Machine-learning estimates, not calculations

Q: What does ML-DFT-HSE06 give for a pair made of K in an interstitial position and a substitutional Y impurity at the Ga site in beta-Ga2O3 (space group No. 12)?
A: The complex binding energy for Fermi level at the host's own trapped hole's level (energy released on pairing) is 0.1 eV.

Task: estimate the ML-DFT-HSE06 result for a pair made of Fe in an interstitial position and C in an interstitial position in Si.
Answer: complex binding energy for EF = Ev + Eg/2 (energy released on pairing) 1.34 eV

Task: estimate the ML-estimated DFT-HSE06 result for a pair made of N in an interstitial position and a substitutional In impurity at the Al site in θ-Al2O3 (space group No. 12).
Answer: complex binding energy for In_Al^× + N_i^× → (In_Al–N_i)^× (energy released on pairing) -0.03 eV

Task: estimate the ML-DFT-HSE06 result for a pair made of a substitutional W impurity at the Ga site and a substitutional Fe impurity at the In site in InGaZnO4 (space group No. 10) (ordered alloy phase).
Answer: complex binding energy for Fe_In^× + W_Ga^• → (Fe_In–W_Ga)^• (energy released on pairing) 0.55 eV

Task: estimate the ML-predicted DFT-HSE06 result for a pair made of interstitial N and K in an interstitial position in GaN.
Answer: complex binding energy for K_i^• + N_i′ → (K_i–N_i)^× (energy released on pairing) 1.2 eV

Q: What does ML-estimated DFT-HSE06 give for a pair made of H in an interstitial position and a substitutional Mn impurity at the Hf site in HfZrO4 (space group No. 7) (ordered alloy phase)?
A: The complex binding energy for Mn_Hf′ + H_i^• → (Mn_Hf–H_i)^× (energy released on pairing) is 0.56 eV.

Q: What does surrogate DFT-HSE06 give for a vacancy of Hf next to a vacancy of Hf in monoclinic HfO2 (space group P21/c)?
A: The complex binding energy for EF = Ev + Eg/2 (energy released on pairing) is -1.72 eV.

Q: What does surrogate DFT-HSE06 give for a pair made of a substitutional Na impurity at the Ce site and a substitutional F impurity at the O site in ceria (CeO2)?
A: The complex binding energy for EF = Ev + Eg/2 (energy released on pairing) is 0.81 eV.

Q: What does ML-estimated DFT-HSE06 give for a pair made of Cu in an interstitial position and Si on a lattice site in Ge?
A: The complex binding energy for p-type limit, EF = Ev (energy released on pairing) is 0.04 eV.

Q: What does estimated DFT-HSE06 give for a pair made of N in an interstitial position and a substitutional W impurity at the Hf site in HfSiO4 (space group No. 141)?
A: The complex binding energy for neutral pair from neutral constituents (energy released on pairing) is 2.28 eV.

Task: estimate the estimated DFT-HSE06 result for In on Si's site next to Sc on Si's site in beta-Si3N4 (space group P63/m).
Answer: complex binding energy for In_Si′ + Sc_Si^× → (In_Si–Sc_Si)′ (energy released on pairing) 0.16 eV

Q: What does surrogate DFT-HSE06 give for a pair made of a substitutional La impurity at the Al site and a substitutional K impurity at the Al site in AlN?
A: The complex binding energy for neutral pair from neutral constituents (energy released on pairing) is 0.62 eV.